Surrogate-model predictions

surrogate r2SCAN+rVV10 gives orthorhombic Hf₃AlN(001) deposited on rhombohedral PdCoO₂(01-12) a work of separation of 3.7 J/m2.

surrogate r2SCAN+rVV10 predicts that cubic LaRu₂(100) deposited on orthorhombic Bi₂TeO₅(100) (remark: this method failed a lab check: work of separation) has a work of separation of 1.6 J/m2.

surrogate r2SCAN+rVV10 predicts that I41md TaP(001) on P63/mmc Ru(0001) has a work of separation of 5.8 J/m2.

surrogate r2SCAN+rVV10 predicts that tetragonal Nb₄N₅(001) deposited on body-centered cubic Nb(100) has a work of separation of 4 J/m2.

surrogate r2SCAN+rVV10 gives cubic AlP(110) deposited on tetragonal CaMoO₄(101) a work of separation of 0.6 J/m2.

surrogate r2SCAN+rVV10 gives tetragonal NbP(103) deposited on cubic ZrRu(100) a work of separation of 4.1 J/m2.

surrogate r2SCAN+rVV10 predicts that monoclinic TaSe₃(10-1) deposited on orthorhombic Nb₂B₃(010) has a work of separation of 2.2 J/m2.

surrogate r2SCAN+rVV10 predicts that cubic Nb₃Al₂C(110) deposited on face-centered cubic Rh(111) has a work of separation of 5 J/m2.

surrogate r2SCAN+rVV10 gives Pm-3m Sc3InN(100) on Fd-3m Ge(100) (remark: this method failed a lab check: work of separation) a work of separation of 2.2 J/m2.

surrogate r2SCAN+rVV10 gives 4H-CdBr₂(0001) deposited on rhombohedral Ba₂NF(01-12) a work of separation of 0.4 J/m2.

surrogate r2SCAN+rVV10 predicts that trigonal BaMg₂Sb₂(10-11) deposited on β-Li₃Sb(100) has a work of separation of 0.9 J/m2.

surrogate r2SCAN+rVV10 predicts that P6/mmm ZrB2(10-11) on P-31m CdAs2O6(10-10) (remark: this method failed a lab check: work of separation) has a work of separation of 4 J/m2.

surrogate r2SCAN+rVV10 gives cubic Laves phase YRh₂(100) deposited on orthorhombic YGe₃(010) a work of separation of 3.4 J/m2.

surrogate r2SCAN+rVV10 predicts that TiSi₂(111) (Fddd) deposited on rhombohedral SrZrN₂(10-14) (remark: this method failed a lab check: work of separation) has a work of separation of 1.3 J/m2.

surrogate r2SCAN+rVV10 predicts that Ru(0001) on a V₂C(111) substrate (remark: this method has passed no lab check, and failed one on pairs that react) has a work of separation of 4.4 J/m2.

surrogate r2SCAN+rVV10 predicts that P-3m1 NiTe2(0001) on P-3m1 CaCd2P2(0001) (remark: this method failed a lab check: work of separation) has a work of separation of 0.6 J/m2.

surrogate r2SCAN+rVV10 predicts that hexagonal AlB₂(0001) deposited on Cu3Au-type VIr₃(111) has a work of separation of 4.9 J/m2.

surrogate r2SCAN+rVV10 predicts that Fm-3m ScSe(100) on C2/m NbTe2(20-1) has a work of separation of 0.8 J/m2.

surrogate r2SCAN+rVV10 gives R-3m Pt2Te3(0001) on P42/nmc Nb4O5(201) a work of separation of 1.1 J/m2.

surrogate r2SCAN+rVV10 gives D019 Ti₃Al(10-10) deposited on α-Co₂Si(100) a work of separation of 5.5 J/m2.

surrogate r2SCAN+rVV10 predicts that δ-TaNi₃(010) deposited on tetragonal Mo₂N(101) has a work of separation of 5.6 J/m2.

surrogate r2SCAN+rVV10 gives rhombohedral SrSn₂As₂(0001) deposited on cubic RuAl(100) a work of separation of 2.7 J/m2.

surrogate r2SCAN+rVV10 gives Fm-3m InTe(111) on Fm-3m ScN(100) (remark: this method failed a lab check: work of separation) a work of separation of 0.6 J/m2.

surrogate r2SCAN+rVV10 predicts that Pmmn Cu3Al(021) on I4/m Ga2Te5(101) (remark: this method failed a lab check: work of separation) has a work of separation of 1.1 J/m2.

surrogate r2SCAN+rVV10 predicts that Fd-3m PrMg2(100) on Pm-3m PdCu3(111) has a work of separation of 2.7 J/m2.

surrogate r2SCAN+rVV10 gives cubic InP(110) deposited on orthorhombic inverse perovskite Sr₃SiO(100) a work of separation of 1.4 J/m2.

surrogate r2SCAN+rVV10 predicts that cubic InP(110) deposited on defect chalcopyrite ZnIn₂Te₄(100) has a work of separation of 0.5 J/m2.

surrogate r2SCAN+rVV10 predicts that 3C-Ag(100) deposited on monoclinic MoO₂(10-1) has a work of separation of 0.9 J/m2.

surrogate r2SCAN+rVV10 predicts that orthorhombic GeSe(100) deposited on rhombohedral AlF₃(01-12) has a work of separation of 0.2 J/m2.

surrogate r2SCAN+rVV10 predicts that Pb(111) on a Ti-terminated Ti₂SnC(0001) substrate (remark: this method has passed no lab check, and failed one on pairs that react) has a work of separation of 2.6 J/m2.

surrogate r2SCAN+rVV10 gives trigonal Te(10-10) deposited on monoclinic Ga₄GeO₈(001) a work of separation of 0.4 J/m2.

surrogate r2SCAN+rVV10 predicts that cubic Laves phase MgCu₂(111) deposited on rhombohedral Ni₃Se₂(01-12) has a work of separation of 1.6 J/m2.